# Approximate values from a learned model for possibly hypothetical materials (not calculations)

[ML-r²SCAN+SOC] C12H12CdO2N6 (space group P-1): spin splitting of the conduction band = 0.0 meV